Mg₂FeRuP₆ [#146] by ML-r²SCAN+U and HSE06 => static permittivity 23.5